# Machine-learning estimates for materials that may not exist (not simulated directly)

[ML-DFT (r2SCAN)] Na3Cu9Zn2 [No. 71]: plasmonic quality −ε1/ε2 at 633 nm = 1.52
[ML-r2SCAN+rVV10 and r2SCAN] Ra3Se2S [P-3m1]: electron polaron binding = 52 meV
[ML-DFT (r2SCAN)] Sr4MnO6 [R-3c]: mean field temperature = 27.3 K
[ML-r2SCAN+U] Na2Mn(CO3)(PO4) [P21/m]: estimated least direct gap = 1.29 eV